Calculated results with some random noise added

| Formula | System | Method | Remark | Association energy for Sn_Hf(+1) + N_i(+3) + h⁺ → Sn_Hf–N_i(+5) [eV] |
|---|---|---|---|---|
| monoclinic HfO2 | Sn_Hf-N_i pair | approximate HSE06 | Sn_Hf–N_i(+5) may not be converged; N_i can rearrange into a lower defect | 0.98 |